- Ga3AlSb4 in No. 186, temperature: 300: ML-r²SCAN κ_L (avg., isotopically pure, 300 K, r2SCAN-BTE) 34 W/m·K
- Sr4SbAsO in No. 107, at T = 300 K: ML-r²SCAN isotope-pure lattice thermal conductivity (LTC) 1.8 W/m·K